Machine-learning estimates, not calculations

Compound & Theory & Remark & Result \\
\hline
P6/mmm ScB2(0001) on Pm-3m Ti3AlN(100) & ML-estimated r²SCAN+rVV10 & - & work of separation per unit area 4.88 J m⁻² \\
AgGaS₂(101)/ScNiSb(110) & ML-estimated r²SCAN+rVV10 & - & work of separation per unit area 1.61 J m⁻² \\
β-Co(110)/Mo₃B₂(201) & ML-estimated r²SCAN+rVV10 & - & work of separation per unit area 4.71 J m⁻² \\
Cd(0001) on OsO2(101) (rutile structure) & ML-estimated r²SCAN+rVV10 & this method has passed no lab check, and failed one on pairs that react & interface separation energy 1.16 J m⁻² \\
LiPb(10-11)/InI(010) & ML-estimated r²SCAN+rVV10 & this method failed a lab check: work of separation & work of separation per unit area 0.51 J m⁻² \\
TiSe(10-10)/SrNiF₆(11-20) & ML-estimated r²SCAN+rVV10 & this method failed a lab check: work of separation & work of separation per unit area 2.55 J m⁻² \\
FeAl₆(111)/SrSe(100) & ML-estimated r²SCAN+rVV10 & this method failed a lab check: work of separation & work of separation per unit area 0.56 J m⁻² \\
Ni₂Ge(100)/HfSe₃(101) & ML-estimated r²SCAN+rVV10 & this method failed a lab check: work of separation & work of separation per unit area 1.26 J m⁻² \\
CuCl(110)/RbLaO₂(10-14) & ML-estimated r²SCAN+rVV10 & - & work of separation per unit area 0.63 J m⁻² \\
Pnma Ru2Si(100) on P2/c LuTaO4(11-1) & ML-estimated r²SCAN+rVV10 & this method failed a lab check: work of separation & work of separation per unit area 1.43 J m⁻² \\
Sc₃InN(110)/polar orthorhombic ZrO₂(110) & ML-estimated r²SCAN+rVV10 & this method failed a lab check: work of separation & work of separation per unit area 2.38 J m⁻² \\
Fm-3m LuS(100) on Pm-3m SrTl(100) & ML-estimated r²SCAN+rVV10 & - & work of separation per unit area 1.12 J m⁻² \\
Im-3m Li(110) on I4/mcm Ta2Ni(110) & ML-estimated r²SCAN+rVV10 & - & work of separation per unit area 2.32 J m⁻² \\
Nb₅B₆(010)/TaRu(101) & ML-estimated r²SCAN+rVV10 & - & work of separation per unit area 4.54 J m⁻² \\
I4/mmm ZrH2(101) on P-62m TaN(10-11) & ML-estimated r²SCAN+rVV10 & - & work of separation per unit area 2.95 J m⁻² \\
P4/nmm SnO(001) on R-3 BiI3(0001) & ML-estimated r²SCAN+rVV10 & - & work of separation per unit area 0.23 J m⁻² \\
Pm-3m Ni3Si(110) on P3121 GeO2(10-11) & ML-estimated r²SCAN+rVV10 & this method failed a lab check: work of separation & work of separation per unit area 2.51 J m⁻² \\
F-43m ZnSe(110) on R-3m BaSiF6(11-20) & ML-estimated r²SCAN+rVV10 & - & work of separation per unit area 0.2 J m⁻² \\
Cmcm TiSi2(010) on Ibam Ba2ZnSb2(010) & ML-estimated r²SCAN+rVV10 & this method failed a lab check: work of separation & work of separation per unit area 1.1 J m⁻² \\
YGe₃(010)/PtSe₂(0001) & ML-estimated r²SCAN+rVV10 & - & work of separation per unit area 1.87 J m⁻² \\
Pb(001) in contact with GaN(11−20) & ML-estimated r²SCAN+rVV10 & this method failed its lab check & interface separation energy 0.78 J m⁻² \\
ScPt(110)/Ta₂Ni(211) & ML-estimated r²SCAN+rVV10 & - & work of separation per unit area 3.62 J m⁻² \\
NbRh₃(100)/SrWO₄(001) & ML-estimated r²SCAN+rVV10 & this method failed a lab check: work of separation & work of separation per unit area 1.81 J m⁻² \\
TiB₂(0001)/TaGe₂(10-11) & ML-estimated r²SCAN+rVV10 & - & work of separation per unit area 4.31 J m⁻² \\
Co₂MnSi(111)/In(001) & ML-estimated r²SCAN+rVV10 & - & work of separation per unit area 2.75 J m⁻² \\
Fd-3m Ge(110) on I-42d CuGaSe2(103) & ML-estimated r²SCAN+rVV10 & - & work of separation per unit area 1.37 J m⁻² \\
PtSe₂(0001)/TiSb₂(110) & ML-estimated r²SCAN+rVV10 & - & work of separation per unit area 0.7 J m⁻² \\
Pd₃Sn(111)/TaIr₃(111) & ML-estimated r²SCAN+rVV10 & - & work of separation per unit area 4.41 J m⁻² \\
HoTl(100)/Nb₅Si₃(100) & ML-estimated r²SCAN+rVV10 & - & work of separation per unit area 3.39 J m⁻² \\
Nb(100)/ThTe(110) & ML-estimated r²SCAN+rVV10 & - & work of separation per unit area 2.65 J m⁻² \\
Ir₃Ge₇(100)/SrCuAs(10-10) & ML-estimated r²SCAN+rVV10 & this method failed a lab check: work of separation & work of separation per unit area 1.73 J m⁻² \\
Fm-3m Ni(110) on Fm-3m Rb2PtCl6(111) & ML-estimated r²SCAN+rVV10 & this method failed a lab check: work of separation & work of separation per unit area 1.25 J m⁻² \\